Surrogate-model predictions

At the ML-HSE06 level, interstitial Na next to interstitial vanadium in ferroelectric orthorhombic HfO2 shows a binding energy (positive if they attract) (Na_i(-1) + vanadium_i(-3) → Na_i–vanadium_i(-4)) of 0.21 eV.
At the estimated HSE06 level, Cr migration by the interstitial mechanism in SiC (space group F-43m) (3C, charge 0) shows a migration barrier of 3.3 eV.